Estimates, from a fitted model

For each compound: ML-estimated Poisson's ratio; ML-estimated volume per atom V₀ [Å³]; ML-estimated ΔH_f [eV/atom]; ML-estimated bulk modulus B [GPa]
AlMgN2: 0.25 11.06 -1.24 156
Au41Sc13: 0.35 17.44 -0.63 135
Cd2O: 0.36 17.17 -0.73 71
Ti0.77W0.23C: 0.19 10.29 -0.83 277
ZrBr2.6978Cl0.1722: 0.28 30.5 -1.66 16.7
Hf8Zr12Nb3C18N5: 0.20 12.47 -1.23 236
Sm0.3Gd0.7: 0.26 33.1 -0.06 36.5
BiB6: 0.17 10.48 0.00 145
AlHf2N: 0.23 15.43 -1.16 180
Mn4LaK6AsO7: 0.28 18.45 -1.92 49.7
Mg3Te0.01P1.99: 0.27 21.7 -0.84 61
Ba0.92Ni4Sb3.2Si8.8: 0.26 17.66 -0.32 108
CaTiSb2Rh2: 0.31 20.0 -0.84 100
cubic Fe4LaP9Ge3 (space group Im-3): 0.20 15.14 -0.53 137
TaY2LaO7: 0.26 13.79 -3.74 143
CdH2: 0.33 12.43 0.17 28.4
Mg3Ba6KF19: 0.28 15.21 -4.04 62
Ti2AlO (space group P63/mmc): 0.24 13.03 -1.62 154
IrF8: 0.26 14.80 -1.27 10.0
HfN0.752P0.188: 0.27 12.67 -1.79 241
Ti0.8Mn0.2B1.97: 0.14 8.46 -0.91 239
Hg2Ti: 0.33 19.30 -0.14 93
CuFeSm2: 0.34 22.2 -0.09 55
Ag2AlMn: 0.34 16.26 -0.09 93
Pb3Zr: 0.40 25.6 -0.25 66
Ni3GeO5: 0.29 9.71 -1.56 199
MnSb4As: 0.24 25.2 -0.11 51
Al2BaDy2O7: 0.25 12.15 -3.66 162
SnRbBr3: 0.31 36.4 -1.33 16.0
Pt5Sn: 0.38 15.73 -0.27 234
Y2Ba: 0.25 40.9 -0.01 22.5
TiAlH10C2: 0.28 9.97 -0.10 15.2